These calculated values have been blurred a little, so none is exact.

With the approximate r2SCAN functional, the E(As site, 4th atomic layer of GaAs) − E(main interface site) for S replacing As at the interface between In0.25Ga0.75As and the GaAs(001) substrate (1.56×10¹⁴ per cm²) works out to 0.1 eV.
The approximate r2SCAN data give the relative energy (Ge site in bulk-like Si0.5Ge0.5 vs. main interface site) for bismuth occupying Ge or Si lattice sites at the interface of Si0.5Ge0.5 on (001)-oriented silicon (1.69×10¹⁴ per cm²) (remark: the alloy is an ordered stand-in) as 0.0 eV.
For the max. ETS over solute jumps of vacancy-mediated fluorine diffusion on the oxygen sublattice in monoclinic HfO2 (P2_1/c, q=+3) (remark: The guest and the vacancy have formal charges of one sign, so they may repel, and be kept together only by the definition), approximate HSE06 yields about 1.14 eV.
Estimated change in band lineup (Ge minus Si0.25Ge0.75) for tin replacing germanium or silicon at the interface between the Ge layer and the Si0.25Ge0.75(001) substrate (1.59×10¹⁴ per cm²) (remark: the alloy is an ordered stand-in) (approximate HSE06): about -0.01 eV.
Evaluating the EF − Ev at the interface for Ni2In/Ge(111) (remark: this method failed its lab check) with approximate r2SCAN with HSE06 band edges gives about -0.13 eV.
In the case of the (V_S–Ta_Mo) defect complex in molybdenite (MoS2) (P6_3/mmc), the charge-state transition level (-1/-2) referenced to the VBM from approximate HSE06 is 1.26 eV.
What does approximate HSE06 give for the binding energy Eb (positive = bound) for Cl_Se^+1 + V_Se^+2 -> (Cl_Se–V_Se)^+3 of the (V_Se–Cl_Se) defect complex in Se1 Zn1? about -0.30 eV.
Based on approximate r2SCAN, the interface segregation energy with respect to a bulk-like site in In0.5Al0.5As for a substitutional Bi impurity (As or P site) at the In0.5Al0.5As/InP(001) interface (1.43×10¹⁴ per cm²) is estimated at about -0.14 eV.
